These calculated values have been blurred a little, so none is exact.

For Si-site Ga at the junction of amorphous Ti₀.₃₃Si₀.₆₇ with Si (sample no. 4, layer 1, site no. 3, local environment: 1 Ti, 3 Si), approximate HSE06 + spin-orbit coupling gives the E_seg relative to the bulk as about -1.03 eV.
In the approximate HSE06 + spin-orbit coupling description of B substituting for Si on the film side of the interface between Si and amorphous Ti₀.₅₀Si₀.₅₀ (sample 8, site 7, coordinated by 6 Ti and 2 Si), the E_seg relative to the bulk is -0.82 eV.
Within the approximate HSE06 + spin-orbit coupling approximation, the E_seg relative to the bulk for the phosphorus dopant replacing silicon at site 7 of atomic plane 4 (coordinated by 4 Si) at the interface between silicon and amorphous Ti₀.₅₀Si₀.₅₀, wide sample 5 takes the value -0.3 eV.
With approximate r²SCAN (VASP, unrelaxed, k points: 2), the E_seg relative to the bulk for As_Si at the a-Ti₀.₅₀Si₀.₅₀/Si contact (plane 4, site 1, 4 Si neighbours, sample 14) is -0.32 eV.
For the E_seg relative to the bulk for In_Si at the a-Pt₀.₅₀Si₀.₅₀/Si contact (plane 4, site 1, 4 Si neighbours, sample 3), the approximate r²SCAN (VASP, relaxed, spin orbit: False) value is -0.37 eV.
Approximate HSE06 + spin-orbit coupling E_seg relative to the bulk for As for Si in plane 1 (site 2, with 2 Ge and 2 Si as neighbours) at a contact of amorphous Ti0.50(Si,Ge)0.50 on Si0.5Ge0.5, sample 11: about -0.58 eV.
With approximate r²SCAN (VASP, relaxed, k points: 3), the E_seg relative to the bulk for B_Ge on the film side of the a-Ti₀.₅₀(Si,Ge)0.50/Si₀.₅Ge₀.₅ contact (wide sample 3, site 3, neighbors: 4 Ti + 3 Si) is -1.0 eV.
The E_seg relative to the bulk obtained with approximate r²SCAN (VASP, relaxed, k points: 6) for P_Si at the a-Ti₀.₅₀Si₀.₅₀/Si contact (plane 5, site 1, 4 Si neighbours, sample 14) is about -0.32 eV.
The table lists the approximate HSE06 + spin-orbit coupling E_seg relative to the bulk for In for Si in plane 4 (site 1, with 2 Ge and 2 Si as neighbours) at a contact of amorphous Ti0.50(Si,Ge)0.50 on Si0.5Ge0.5, sample 17 as -0.25 eV.
The E_seg relative to the bulk obtained with approximate r²SCAN (VASP, relaxed) for S for Ge in plane 4 (site 5, with 1 Ge and 3 Si as neighbours) at a contact of amorphous Ti0.50(Si,Ge)0.50 on Si0.5Ge0.5, wide sample 3 is -1.3 eV.
The E_seg relative to the bulk for Sb for Si in plane 2 (site 1, with 4 Si as neighbours) at a contact of amorphous Pt0.50Si0.50 on Si, sample 1, according to approximate r²SCAN (VASP, unrelaxed, k points: 2, spin orbit: False), is -0.5 eV.
Approximate HSE06 + spin-orbit coupling predicts the E_seg relative to the bulk for As substituting for Si on the film side of the interface between Si and amorphous Ti₀.₆₂Si₀.₃₈ (sample 2, site 11, coordinated by 6 Ti and 2 Si) to be about -0.6 eV.
The approximate r²SCAN (VASP, relaxed) value of the E_seg relative to the bulk for Sb for Si in plane 4 (site 2, with 2 Ge and 2 Si as neighbours) at a contact of amorphous Ti0.50(Si,Ge)0.50 on Si0.5Ge0.5, sample 13 is about -0.76 eV.
